ML estimates for materials that may not exist (not simulated directly):

| Formula | Theory | Remark | Effective work function (EWF) [eV] |
|---|---|---|---|
| crystalline Zr3Nb on amorphous HfO2 with 4.5 O/nm² between them | ML-r²SCAN | a learned potential made the glass; this method failed a lab check | 3.59 |
| crystalline Ti3WN4/a-SiO2 | ML-r²SCAN | a learned potential made the glass; this method failed a lab check | 3.50 |
| crystalline Tc3MgN4/a-HfSiO4, with 2 O/nm² at the interface | ML-r²SCAN | a learned potential made the glass; this method failed a lab check | 4.72 |
| largely disordered V3La on amorphous HfO2 with 7 O/nm² between them | ML-r²SCAN | a learned potential made the glass; this method failed a lab check | 3.35 |
| MoRu/a-HfSiO4, with 7 O/nm² at the interface | ML-r²SCAN | a learned potential made the glass; this method failed a lab check | 5.17 |
| PbTc on amorphous HfO2 | ML-r²SCAN | a learned potential made the glass; this method failed a lab check | 4.13 |
| Nb3Al/a-ZrO2 | ML-r²SCAN | a learned potential made the glass; this method failed a lab check | 3.88 |
| MoTi on amorphous ZrO2 | ML-r²SCAN | a learned potential made the glass; this method failed a lab check | 3.85 |